## K2MoBr6 (P-31m)
ML-r2SCAN meta-GGA results
estimated energy gap: 0.2 eV

## NaGdBe<sub>2</sub>H<sub>8</sub> (P-3)
ML-r2SCAN meta-GGA results
m<sub>e</sub>*: 10 m₀

## Pnma BiF3(010) on Pnna GeAsSe(001)
ML-r²SCAN+rVV10 with HSE06 band edges results
ΔE<sub>v</sub> (film relative to the substrate): -2.9 eV

## BaCd4Co3Ir (Amm2)
ML-r²SCAN+rVV10 results
estimated energy gap: 0.0 eV

## Ho3CuSnS7 (P63), (10-10) surface
ML-RPBE results
DFT (RPBE) adsorption energy for H*: 0.5 eV

## TiOI2 (Immm), (001) surface, from the bulk band edges
ML-HSE06 hybrid DFT results
IP: 5.9 eV

## BaCa<sub>3</sub>GeN<sub>4</sub> (Cm), at 300 K
ML-r2SCAN meta-GGA results
lattice thermal conductivity κ<sub>l</sub> in the absence of isotopic disorder: 3 W m-1 K-1

## TlSb(PO<sub>4</sub>)<sub>2</sub> (P4<sub>2</sub>/m)
ML-r²SCAN and r²SCAN+rVV10 results
static dielectric constant κ: 12

## amorphous La-Si-Hf-O (cation ratio La:Si:Hf = 61:22:17)
ML-r²SCAN with HSE06's shift results
remark: a learned potential made the glass; this method failed a lab check
estimated optical band gap (Tauc): 5.6 eV

## interface of PbSnO<sub>3</sub> with LaLuO<sub>3</sub>, pseudomorphic on KNb<sub>0.75</sub>Sb<sub>0.25</sub>O<sub>3</sub>(001)
an ML model of a dielectric-dependent hybrid+SOC results
remark: this method failed a lab check
ΔE<sub>c</sub> (second layer relative to the first layer): 3.5 eV

## ZnBeS<sub>2</sub> (I-42d), substitutional manganese impurity at the zinc site, in the growth that favours it most
ML-r²SCAN with HSE06 band edges results
remark: further charges may be stable
midgap formation energy: 0.0 eV

## Pd<sub>2</sub>B(110) [Pnnm]/Ca<sub>4</sub>Bi<sub>2</sub>O(001) [I4/mmm] stack
ML-r²SCAN+rVV10 with HSE06 band edges results
remark: this method failed a lab check
E<sub>c</sub> − E<sub>F</sub> at the interface: 0.9 eV

## Ba<sub>3</sub>ScInSb<sub>4</sub> (Cc), at 300 K
ML-r²SCAN+rVV10 results
lattice thermal conductivity κ<sub>l</sub> in the absence of isotopic disorder: 0.9 W m-1 K-1

## amorphous Sn40Ge39Zn21 oxide
ML-r²SCAN+rVV10 results
remark: a learned potential made the glass
gravimetric density: 5.5 g/cm³

## Be(0001) [P6<sub>3</sub>/mmc]/ZnCO<sub>3</sub>(10-14) [R-3c] stack
ML-r²SCAN+rVV10 with HSE06 band edges results
remark: this method failed a lab check
E<sub>c</sub> − E<sub>F</sub> at the interface: 2.4 eV

## Rb<sub>2</sub>TaSI<sub>5</sub> (I4mm)
ML-HSE06 hybrid DFT results
estimated energy gap: 1.7 eV